Calculated results with some random noise added

formula & space group & system & functional & remark & result \\
\hline
4H-SiC & - & F interstitial and Ti at a site normally held by Si side by side & approximate HSE06 & - & binding energy at E_F = the valence band's top 1.68 eV \\
monoclinic HfO2 & - & F_O-Sr_Hf complex & approximate HSE06 & - & binding energy (positive if they attract) (Fermi level at the conduction band's bottom) 0.58 eV \\
monoclinic ZrO2 & P21/c & Hf_Zr-Mg_Zr complex & approximate HSE06 & - & binding energy when E_F lies at mid-gap 0.09 eV \\
alpha-Al2O3 & R-3c & extra H atom between lattice sites adjacent to interstitial H & approximate HSE06 & a lower state of H_i–H_i(+3) may be missing & binding energy (positive if they attract) (H_i(+1) + H_i(+1) + h⁺ → H_i–H_i(+3)) 0.65 eV \\